AgGa3As2Se2 (space group P-4m2), Au on Se's site, in the growth that favours it most
functional: ML-r2SCAN with HSE06 band edges
remark: further charges may be stable
formation energy (EF = Eg/2): 1.34 eV

GaNi4Mn2 (space group Pmmn, no. 59)
functional: ML-r²SCAN
ΔHf: -0.28 eV/atom

La3Al2Si2 (space group C2/m)
functional: ML-PBEsol
bulk elastic modulus: 65 GPa

BaLi2Se2 (space group P-3m1, no. 164)
functional: ML-r2SCAN+rVV10
directionally averaged lattice thermal conductivity κl at 300 K for a monoisotopic composition (Peierls–Boltzmann equation, r2SCAN): 5.0 W/(m·K)

TiN(001) on SiC(10−10) (4H structure)
functional: ML-r2SCAN+rVV10 with HSE06 band edges
n-type SBH: 1.59 eV

FeMnLaS4 (space group Imma, no. 74), (001) surface plane
functional: ML-r²SCAN
surface energy γ: 0.42 J m-2

Sn2Au3Ca (space group C2/m, no. 12)
functional: ML-r²SCAN
Drude plasma energy ħΩ_p: 4.04 eV

HfGdO3 (space group Pnma, no. 62), (102) surface plane
functional: ML-RPBE
Ead of Cl using RPBE: -2.90 eV